Estimates, from a fitted model

ML-estimated bandgap [eV]:
CaZn1.3Mg0.7Sb2 (calcium zinc magnesium antimonide) (P-3m1, #164): 0.44
CuBi(TiS3)2: 0.58
TmAs2BiSe8: 0.97
Nd25CoO39 (neodymium cobalt oxide): 3.79
Ag2Dy2Sb2Te9: 0.41
PbS1.3O0.7: 1.48
Pt0.75Ti0.25O2 (platinum titanium oxide): 1.77
Bi1.64Sb0.36YO4Cl: 2.25